Surrogate-model predictions

Crystal; Symmetry; System; Theory; Result
4H-SiC; P63mc; nearest-neighbor pair of nitrogen replacing a carbon atom and an Al_Si substitution; estimated HSE06; binding energy (positive if they attract) (Al_Si(-1) + N_C(+1) → Al_Si–N_C(0)) 0.96 eV
MgO; Fm-3m; nearest-neighbour configuration of one As atom in place of a host Mg atom and Mn occupying one Mg site; estimated HSE06; binding energy (Fermi level at mid-gap) 0.39 eV
zinc-blende InP; -; nearest-neighbor pair of Mg at an In site and As on the P site; ML-HSE06; binding energy with the Fermi level at mid-gap 0.03 eV
α-quartz SiO2; -; nearest-neighbor pair of a Fe_i interstitial and an extra, interstitial Be atom; ML-predicted HSE06; binding energy evaluated at the valence band's top -2.82 eV
diamond cubic Si; -; silicon vacancy complexed with a vanadium interstitial defect; ML-hybrid DFT (HSE06); binding energy E_b for E_F at midgap (> 0 is attractive) 2.65 eV
zinc-blende AlAs; -; complex of an extra, interstitial iron atom and a nitrogen interstitial; surrogate HSE06; binding energy evaluated at the conduction band's bottom 0.58 eV
zinc-blende GaP; -; Ta on Ga's site next to Te on P's site; ML-estimated HSE06; binding energy for E_F pinned at the conduction band's bottom 0.8 eV
wurtzite AlN; P63mc; Cl on N's site next to Zr on Al's site; ML-HSE06; binding energy (Fermi level at mid-gap) -1.13 eV
β-Si3N4; -; substitutional Ga on the N site in the first coordination shell of substitutional Be on the Si site; ML-estimated HSE06; pair binding energy for a Fermi level at mid-gap 1.34 eV
anatase TiO2; I41/amd; C atom occupying a Ti site paired with a F_i interstitial; estimated HSE06; defect-pair binding energy for C_Ti(0) + F_i(0) → C_Ti–F_i(0) 0.77 eV
monoclinic HfO2; P21/c; Al on Hf's site next to a vacancy of Hf; ML-predicted HSE06; binding energy evaluated at the host's own trapped hole's level 0.15 eV
beta-Ga2O3; -; nearest-neighbour pair of one Ni atom in place of a host Ga atom and Mg occupying one Ga site; ML-estimated HSE06; energy lowering upon pairing, Mg_Ga(0) + Ni_Ga(+1) → Mg_Ga–Ni_Ga(+1) 0.4 eV
theta-Al2O3; -; first-neighbour pair formed by O at an interstitial site and the F_O substitutional defect; estimated HSE06; complex binding energy for total charge +2 -0.47 eV
wurtzite GaN; -; Al on Ga's site next to Na on Ga's site; estimated HSE06; binding energy for Al_Ga(0) + Na_Ga(-2) → Al_Ga–Na_Ga(-2) 0.04 eV
crystalline InGaZnO4, with Ga and Zn ordered in rows; -; complex of phosphorus on the oxygen site and zinc in place of one gallium atom; surrogate HSE06; binding energy of the complex formed via P_O(+5) + Zn_Ga(0) → P_O–Zn_Ga(+5) 2.63 eV
rutile SnO2; -; O atom occupying a Sn site paired with substitutional Sc on the Sn sublattice; surrogate HSE06; binding energy of the pair in charge state -1 0.72 eV